Approximate values from a learned model for known or invented materials (not calculations):

Crystal & Symmetry & Method & Colour CIELAB (L*) \\
\hline
Sr₄MgPd₂Pt₂S & Fdd2 & ML-r2SCAN meta-GGA & 68.6 \\
Sc₃GaAl & Cmcm & ML-r2SCAN meta-GGA & 78.3 \\